compound	space group	system	method	remark	result
MgS$_{1-x}$Te$_x$ (x = 0.25)/InAs$_{1-x}$P$_x$ (x = 0.8125) heterojunction, (001) orientation, at the in-plane lattice constant of InP	-	-	ML-HSE06+SOC	this method failed a lab check	electron barrier from the first layer into the second -1.00 eV
orthorhombic Li15Hf7HgPS25	Cmce	-	ML-G0W0 with spin-orbit coupling	-	predicted band gap 2.72 eV
bilayer of MnBi$_2$Te$_4$	-	-	ML-r2SCAN+rVV10	this method failed a lab check	work of separation 0.301 J/m²
Y$_3$P$_2$Se	I4/mmm, tetragonal	(001)-oriented surface	ML-r2SCAN	-	surface energy 0.68 J/m2